# A fitted model's guesses for real and hypothetical materials

| crystal | space group | functional | shear modulus of elasticity [GPa] |
|---|---|---|---|
| La2SrZn3 | P4/mmm | ML-r2SCAN meta-GGA | 23.8 |
| hexagonal Mg₃Mn₆H₂PbO₁₂ | P-6m2, #187 | ML-r2SCAN meta-GGA | 57 |
| trigonal NbSc₂C₂N | P-3m1, #164 | ML-r2SCAN meta-GGA | 176 |
| rhombohedral TaVTm₂ | R-3m, #166 | ML-r²SCAN+rVV10 | 33.9 |
| monoclinic Zr₄O₅N₂ | Cm, #8 | ML-r²SCAN+rVV10 | 83 |
| tetragonal Pd₅Ti₂As₂ | P4/mmm, #123 | ML-r2SCAN meta-GGA | 51 |
| La2Hf2Al2TeIr3 | Cmm2 | ML-r2SCAN meta-GGA | 39.3 |
| tetragonal Pd₂SbO₆ | P4₂/mnm, #136 | ML-r2SCAN meta-GGA | 74 |
| Hf2GeSi | Pmma | ML-r2SCAN meta-GGA | 76 |
| tetragonal TiPu₂YRb₄CsS₉ | I4, #79 | ML-r²SCAN+rVV10 | 22.6 |
| Zn6PtPb2 | P-62m | ML-r²SCAN+rVV10 | 15.0 |
| monoclinic MnTa₂S₆ | C2/m, #12 | ML-r²SCAN+rVV10 | 25.7 |
| monoclinic Rh₃CoSc₂ | Cm, #8 | ML-r2SCAN meta-GGA | 54 |
| monoclinic Mo₇Mn₇Sc₃Sr₈As₃P₁₄ | Pm, #6 | ML-GGA-PBEsol | 51 |
| hexagonal SnNiTe₃ | P6₃/mmc, #194 | ML-r²SCAN+rVV10 | 13.8 |
| tetragonal Al₅Li₅Si₄N₁₂ | P-4b2, #117 | ML-r2SCAN meta-GGA | 122 |